Surrogate-model predictions for materials that may not exist.

Ge/In0.0625Al0.625Ga0.3125As0.875Sb0.125 heterojunction, coherently strained to (001)-oriented GaAs / ML-HSE06 + spin-orbit coupling (remark: this method failed a lab check) / CBO (In0.0625Al0.625Ga0.3125As0.875Sb0.125 − Ge): 0.18 eV